- LaBi3Cr4O12 in Pm: ML-r²SCAN+U, with HSE06's ε∞ static ε_r 42.5
- NaCrV2O7 in P2/c: ML-r²SCAN+U and HSE06 static ε_r 13.2
- SrCa2AlInS6 in Cmc2_1: ML-DFT (r2SCAN) static ε_r 12.3
- Ba3(InO3)2 in P-4m2: ML-DFT (r2SCAN) static ε_r 21.0
- Li(NH3)2Br in C2/c: ML-r²SCAN and r²SCAN+rVV10 static ε_r 4.84
- Sr2BN2F in Pnma: ML-DFT (r2SCAN) static ε_r 9.6
- Ga2P4O9 in C2/c: ML-r²SCAN+U and HSE06 static ε_r 6.6
- CsAuBr3 in I4/mmm: ML-r²SCAN and r²SCAN+rVV10 static ε_r 17.5
- YInSi2O7 in C2: ML-DFT (r2SCAN) static ε_r 9.4
- Cd2ZnSe2S in Cmc2_1: ML-r²SCAN and r²SCAN+rVV10 static ε_r 9.4
- Li2CoSnO4 in Pc: ML-r²SCAN and PBEsol+U static ε_r 7.6
- Ba2CO4 in Cm: ML-DFT (r2SCAN) static ε_r 12.7
- kröhnkite-type Na2Cd(SeO4)2·2H2O: ML-DFT (r2SCAN) static ε_r 7.2
- Zn6Cd3Sb2PbS13 in P2_1: ML-r²SCAN and r²SCAN+rVV10 static ε_r 14.7
- ZnGaPS in C2: ML-DFT (r2SCAN) static ε_r 10.2
- Hf2FePdSb2 in R3m: ML-DFT (r2SCAN) static ε_r 26.3
- PaVO5 in C2/c: ML-hybrid DFT (HSE06) static ε_r 13.7
- TlCO2 in P3_121: ML-DFT (r2SCAN) static ε_r 15.7
- Mg3V2O8 in R3m: ML-r²SCANh static ε_r 8.3
- NbOCl3 in P-42_1m: ML-r²SCAN and r²SCAN+rVV10 static ε_r 6.9
- Fe(BrO3)2·H2O in P2_1/c: ML-r²SCAN0 static ε_r 6.46
- SrLaRhO4 in I4mm: ML-r²SCAN+U and HSE06 static ε_r 18.8
- La(OH)2Cl in P2_1/m: ML-r²SCAN and r²SCAN+rVV10 static ε_r 10.8
- Ce3Hf14Ti7O48 in Cmce: ML-DFT (r2SCAN) static ε_r 34.2
- K2LiCuF6 in Fm-3m: ML-r²SCAN and HSE06 static ε_r 7.2
- BaCd2Ga3Cl15 in P21: ML-DFT (r2SCAN) static ε_r 6.39
- Ba2LaInPt2O9 in C2/m: ML-DFT (r2SCAN) static ε_r 16.8
- V2Te6MoW3Se6 in P3m1: ML-DFT (r2SCAN) static ε_r 14.7
- Li2NiF4 in I4/mmm: ML-r²SCAN+U and HSE06 static ε_r 7.5
- C8H18S2Te in C2/c: ML-DFT (r2SCAN) static ε_r 4.86
- AgGaAlP5 in I-4: ML-DFT (r2SCAN) static ε_r 11.9
- CoTiO4 in I4_1/a: ML-DFT (r2SCAN) static ε_r 50.8